Machine-learning estimates, not calculations

ML-estimated HSE06 gives the nearest-neighbour configuration of Mn on the Ge sublattice and the V_Ge defect in rutile GeO2 a binding energy, neutral complex from neutral partners of 1.2 eV. ML-predicted HSE06 gives interstitial Fe beside an Al atom occupying a Si site in 3C-SiC a Fermi-level-dependent binding energy at the valence band's top of 1.42 eV. estimated HSE06 predicts that Li on Mo's site next to O on S's site in bulk 2H-MoS2 has a binding energy for E_F pinned at the conduction band's bottom of 0.5 eV. ML-HSE06 gives Al on C's site next to interstitial O in diamond a binding energy (positive if they attract) (Fermi level at mid-gap) of 0.91 eV. estimated HSE06 gives the nearest-neighbour pair of substitutional Bi on the Ge site and N on the Ge sublattice in diamond-cubic Ge a fixed-charge binding energy for Bi_Ge(+1) + N_Ge(-1) → Bi_Ge–N_Ge(0) of 1.32 eV. surrogate HSE06 predicts that vanadium at an interstitial site neighboring a calcium substitutional on hafnium in monoclinic HfO2 [P21/c] has a binding energy (positive if they attract) (Ca_Hf(-2) + vanadium_i(+3) → Ca_Hf–vanadium_i(+1)) of 2.02 eV. ML-HSE06 predicts that an interstitial Cl atom with one Zr atom in place of a host La atom as its nearest neighbour in hexagonal La2O3 [P-3m1] has a stabilization energy of the pair in Zr_La(+1) + Cl_i(-1) → Zr_La–Cl_i(0) of 0.79 eV. ML-estimated HSE predicts that Cl on O's site next to interstitial vanadium (V, which isn't a vacancy) in beta-Ga2O3 [C2/m] has a binding energy (positive if they attract) (Cl_O(+1) + vanadium_i(+1) → Cl_O–vanadium_i(+2)) of -0.43 eV. surrogate HSE06 gives Al substituting for Ge in the first coordination shell of the Ga_Si substitutional defect in SiGe, ordered as zinc blende (the real alloy is random) a reaction energy gain for Al_Ge(-1) + Ga_Si(-1) + h⁺ → Al_Ge–Ga_Si(-1) of -0.18 eV. surrogate HSE06 gives Ga substituting for O beside Ca on the Y site in cubic Y2O3 a binding energy for Ca_Y(-1) + Ga_O(+3) → Ca_Y–Ga_O(+2) of 1.5 eV. surrogate HSE06 predicts that Mg on Be's site next to interstitial N in wurtzite BeO [P63mc] has a binding energy of the pair in charge state +2 of 0.4 eV. surrogate HSE06 predicts that the Sc_Si-V_N pair in β-Si3N4 has a binding energy of the complex formed via Sc_Si(-1) + v_N(0) → Sc_Si–v_N(-1) of 1.63 eV. ML-HSE06 predicts that Ca at a site normally held by Al next to Ag at a site normally held by Al in 2H-AlN has a complex binding energy for total charge -1 of 0.38 eV. ML-predicted HSE06 gives the nearest-neighbour pair of Fe on the Al sublattice and N on the O sublattice in alpha-Al2O3 [R-3c] a neutral-state association energy of 0.58 eV. ML-HSE06 gives substitutional Ni on the Ga site next to one Mn atom in an interstitial position in wurtzite GaN a binding energy (positive if they attract) (between neutral defects) of 2.61 eV. ML-HSE06 predicts that substitutional tantalum on the gallium sublattice paired with a F_i interstitial in crystalline InGaZnO4, with Ga and Zn ordered in rows has a stabilization energy of the pair in Ta_Ga(+2) + F_i(0) → Ta_Ga–F_i(+2) of 0.33 eV.